compound  space group  system  method  remark  result
monoclinic Sc$_{2}$Ti$_{4}$O$_{9}$  #14  -  ML-r2SCAN+U  -  bulk modulus B 195 GPa
Sc$_{0.6}$Tb$_{0.4}$O$_{1.5}$/4H-SiC  -  -  ML-r2SCAN with hybrid band edges  a learned potential made the glass; this method failed a lab check; 4f levels left out  conduction-edge offset (Sc$_{0.6}$Tb$_{0.4}$O$_{1.5}$ relative to 4H-SiC) 0.31 eV
glassy (Ta$_{2}$O$_{5}$)$_{0.364}$(TiO$_{2}$)$_{0.571}$(Bi$_{2}$O$_{3}$)$_{0.064}$  -  -  ML-r2SCAN+rVV10  a learned potential made the glass  mass density ρ$_{m}$ 6.56 g/cm^3
monoclinic Ga$_{4}$CO$_{8}$  #12  -  ML-r2SCANh  -  high-frequency dielectric constant ε$_{∞}$ 3.33
monolayer Bi$_{2}$Se$_{3}$/W(100) interface  -  -  ML-r2SCAN+rVV10 with HSE06 band edges  this method failed a lab check  Φ$_{Bn}$ -0.48 eV
monoclinic Ba$_{3}$SrPt  #12  (3 1 0) facet  ML-r2SCAN meta-GGA  -  O adsorption energy (r2SCAN) -2.65 eV
rhombohedral Bi$_{2}$CdS$_{4}$  #166  cadmium-on-bismuth antisite (Cd$_{\mathrm{Bi}}$), defect formation energy minimized over growth conditions  ML-r2SCAN+rVV10 with HSE06 band edges  further charges may be stable  defect formation energy at mid-gap 0.29 eV
triclinic C$_{49}$H$_{26}$  #1  (1 $\bar{2}$ 0) facet  ML-r2SCAN meta-GGA  -  surface energy γ 0.08 J m-2
rhombohedral Ca$_{6}$Sb$_{3}$N  #148  -  ML-HSE06 hybrid DFT  -  estimated energy band gap 1.51 eV
CuTe3  Im-3m  -  ML-r2SCAN+rVV10  without LO-TO splitting  maximum zone-center phonon frequency (no LO-TO splitting) 140 cm^-1
monoclinic Mg$_{3}$FeO$_{4}$  #11  neutral missing oxygen atom (v$_{\mathrm{O}}$), O-rich growth conditions  ML-r2SCAN meta-GGA  -  energy of formation 5.95 eV
rhombohedral KAgSn  #166  Sn and K on each other's sites, charge: 0  ML-r2SCAN meta-GGA  -  swap energy ΔE$_{swap}$ for two nearby atoms 1.53 eV